| Formula | Symmetry | Functional | Interband ε2 (2 eV) |
|---|---|---|---|
| Zr4CuAs | R3 | ML-r2SCAN | 19.7 |
| tetragonal Ir9Bi4Fe3 | P-42c, no. 112 | ML-r2SCAN | 33.8 |
| tetragonal Cu6MnGe | I4/mmm, no. 139 | ML-r2SCAN | 14.4 |
| BaAu2Zn2 | Cmc21 | ML-r2SCAN | 15.6 |
| ZrSc3Al2In8Ir2 | P-6m2 | ML-r2SCAN | 24.2 |
| tetragonal Pd2Co2AsP | P4mm, no. 99 | ML-r2SCAN | 18.0 |
| tetragonal ZnFeSiNi13P2 | I4/mmm, no. 139 | ML-r2SCAN | 25.0 |
| orthorhombic GaZn5Sc6 | Cmmm, no. 65 | ML-r2SCAN | 19.4 |
| orthorhombic YLa7Sr8Si16 | Fmm2, no. 42 | ML-r2SCAN | 14.4 |
| monoclinic Al15Ta4Sc8 | P2_1/c, no. 14 | ML-r2SCAN | 22.2 |
| orthorhombic InNi2LaGe | Pmm2, no. 25 | ML-r2SCAN | 14.0 |
| tetragonal Rh3TiAs | I4mm, no. 107 | ML-r2SCAN | 29.6 |
| cubic Fe4MnZr | F-43m, no. 216 | ML-r2SCAN | 26.7 |
| rhombohedral CuW2AgY4 | R-3m, no. 166 | ML-r2SCAN | 16.9 |
| orthorhombic AuAgSc2 | Imm2, no. 44 | ML-r2SCAN | 7.9 |
| hexagonal Ir2Sb | P6_3/mmc, no. 194 | ML-r2SCAN | 22.8 |
| hexagonal GaV4C2S | P-6m2, no. 187 | ML-r2SCAN | 17.6 |
| orthorhombic AlGaIrBa | Cmc2_1, no. 36 | ML-r2SCAN | 10.6 |
| monoclinic La5BaS6 | C2/m, no. 12 | ML-r2SCAN+rVV10 | 1.70 |
| orthorhombic Ru2NiTaZr2LaC4 | Cmmm, no. 65 | ML-r2SCAN | 19.0 |
| orthorhombic AlRu6Zr5 | Immm, no. 71 | ML-r2SCAN | 21.9 |
| BaAu3Sb4 | P4/mmm | ML-r2SCAN | 17.8 |
| V5Se4S4 | P4/mmm | ML-r2SCAN | 9.8 |
| tetragonal Co4NiY5 | P4/mmm, no. 123 | ML-r2SCAN | 15.9 |
| tetragonal AlIn5Sr | P4/mmm, no. 123 | ML-r2SCAN | 17.0 |
| Fe3Pt4 | P6/mmm | ML-r2SCAN | 29.5 |
| Sr6Y2Cu3As13 | P6mm | ML-r2SCAN | 9.1 |
| FeCu8 | I4/mmm | ML-r2SCAN | 15.7 |
| Sr3TaO6 | C2/m | ML-r2SCAN | 0.402 |
| monoclinic Ga2MnSr2 | C2/m, no. 12 | ML-r2SCAN | 14.5 |
| Sr2Ni3PtGa4 | P-4m2 | ML-r2SCAN | 13.7 |
| tetragonal FeZr4Hf4 | P4/mmm, no. 123 | ML-r2SCAN | 18.6 |